Machine-learning estimates for known or invented materials (not simulated directly)

Calculations on the (102) La4MgZn7As4N16 surface (space group I-42m) with ML-r2SCAN yield a surface energy γ of 1.38 J/m².
With ML-r2SCAN+rVV10, we obtain for the (201) surface of Y2NICl2 (space group C2/m) a surface energy γ of 0.21 J/m².
With ML-r2SCAN, we obtain for the (112) surface of HfZr2TiO (space group P4/mmm) a surface energy γ of 1.94 J/m².
Calculations on the (110) Mg7MnFe16Ge8 surface (space group P4/mnc) with ML-r2SCAN yield a surface energy γ of 1.30 J/m².
Calculations on the (01-12) AgPbZrNbO6 surface (space group R3) with ML-r2SCAN yield a surface energy γ of 0.91 J/m².
Calculations on the (221) surface of KZr3Te2 (space group P4/mmm) with ML-PBEsol yield a surface energy γ of 0.73 J/m².
With ML-r2SCAN, we obtain for the (100) BaGe4 surface (space group I4/mmm) a surface energy γ of 0.44 J/m².
With ML-r2SCAN, we obtain for the (0001) surface of AlNbC2 (space group R-3m) a surface energy γ of 1.56 J/m².